Machine-learning estimates, not calculations

{"formula": "cubic Ar(100)/rhombohedral ScBO3(10-14) interface", "xc": "ML-estimated r2SCAN+rVV10", "work of separation [J/m²]": 0.15}
{"formula": "orthorhombic YGe(001)/rhombohedral Y2C(0001) interface", "xc": "ML-estimated r2SCAN+rVV10", "work of separation [J/m²]": 1.73}